We used a machine-learned model to estimate what the named method would give for every value below; these are not calculations or measurements. Some random noise has been added.

Note on the vacancy-dopant cluster MgN3V in Si (remark: all defects neutral): overall binding energy with estimated HSE06 is 8.7 eV.
[estimated HSE06] The complex binding energy (sum of the two neutral formation energies minus that of the neutral pair) for the nearest-neighbour pair of the Au_i defect and the Ru_i defect in Ge (Fd-3m) is 1.46 eV.
At the estimated HSE06 level, the binding energy for the 1NN complex of Pd substituting for Ge with the Cd-on-Ge substitution in germanium (remark: all defects neutral) is 0.5 eV.
According to estimated HSE06, the pair stabilization energy (energy saved by combining two neutral defects into a neutral complex) for the nearest-neighbour pair of N occupying one Ge site and a single Cr interstitial in SiGe equals 2.3 eV.
Estimated HSE06 | the Fe_i defect bound to a vacant site bordered by three Se in substitutional positions in germanium | neutral-interstitial binding energy | 2.3 eV
The estimated HSE06 data give the sequential binding energy (energy with which the preformed neutral cluster holds one further neutral interstitial) for a single Mn interstitial bound to the C2V complex in silicon as 3.47 eV.
